These calculated values have been blurred a little, so none is exact

At the approximate HSE06 level, a single O vacancy with the O vacancy as its nearest neighbour in polar orthorhombic HfO2 shows an energy lowering upon pairing, v_O(+2) + v_O(+2) → v_O–v_O(+4) of -0.01 eV.
At the approximate HSE06 level, the 1NN complex of a single La atom replacing Hf with La substituting for Hf in HfZrO4 (space group Pc) (an ordered alloy) (remark: the host may rearrange around La_Hf–La_Hf(0); La_Hf–La_Hf(-2) can rearrange into a lower defect; La_Hf–La_Hf can rearrange into a lower defect) shows a 0/-2 level, VBM-referenced of 1.6 eV.